Provenance: each value below was estimated by a machine-learned model emulating the named method, and none was calculated or measured. Some random noise has been added.

The ML-predicted HSE06 functional places the neutral complex binding energy for a pair of adjacent defects in monoclinic ZrO2 comprising Se substituting for O and As on the O sublattice at -0.09 eV.
The entry for zinc-blende CdTe with N at a site normally held by Te sitting right next to substitutional Ga on the Cd site records the ML-predicted HSE06 pair binding energy (energy of the isolated neutral defects minus that of the neutral pair) as about 1.9 eV.
The predicted binding energy for the O monovacancy adjacent to one W atom in place of a host Ti atom in rutile TiO2 (remark: all defects neutral), using ML-predicted HSE06, is 0.5 eV.
The pair stabilization energy (energy saved by combining two neutral defects into a neutral complex) that ML-predicted HSE06 assigns to the nearest-neighbour pair of an interstitial Li atom and Cd occupying one Ce site in CeO2 is 3.7 eV.
For the complex binding energy (sum of the two neutral formation energies minus that of the neutral pair) of one Zr atom in an interstitial position in the first coordination shell of one P atom in place of a host Te atom in zinc-blende ZnTe, ML-predicted HSE06 yields about 2.28 eV.
For a system consisting of the 1NN complex of one W atom in an interstitial position with the Sc_i defect in GeO2 (P42/mnm), the ML-predicted HSE06 neutral-pair binding energy is about -0.3 eV.
For the first-neighbour pair formed by the Ga_Zn substitutional defect and an interstitial O atom in ZnS, the complex binding energy (sum of the two neutral formation energies minus that of the neutral pair) at the ML-predicted HSE06 level of theory is about 2.50 eV.
The value we adopt for the ML-predicted HSE06 association energy (energy released on pairing, with all species neutral) of a single Ag interstitial as a nearest neighbour of the C-on-F substitution in fluorite CaF2 is about 4.39 eV.
In ML-predicted HSE06, the defect-pair binding energy associated with W at a site normally held by In next to one Ti atom in an interstitial position in InP (remark: all defects neutral) is 1.0 eV.
